ML estimates for possibly hypothetical materials

ML-r2SCAN meta-GGA run on Ba8Ag2In3 in Cmmm finished: formation energy = -0.31 eV/atom
ML-r2SCAN meta-GGA run on WRe₃N₆ in P31m finished: formation energy = -0.18 eV/atom